# Estimates from a network trained on simulations for known or invented materials

formula  space group  theory  density of states at the Fermi energy [per eV per atom]
rhombohedral Ru2NiY4  R-3m, rhombohedral  ML-r2SCAN  0.461
tetragonal FeNb3N12  P4/mmm, tetragonal  ML-r2SCAN  0.206
cubic RuNiSc2  Fm-3m, cubic  ML-r2SCAN  0.350
tetragonal Bi2Y2SrO  P4/mmm, tetragonal  ML-r2SCAN+rVV10  0.148
tetragonal ZnRu4Zr3  P4/mmm, tetragonal  ML-r2SCAN  0.361
orthorhombic Cr5C  Pmmn, orthorhombic  ML-r2SCAN  0.365
tetragonal ZnMnCd2  I4_122, tetragonal  ML-r2SCAN  0.306
tetragonal Bi4InSr2  P-4m2, tetragonal  ML-r2SCAN+rVV10  0.407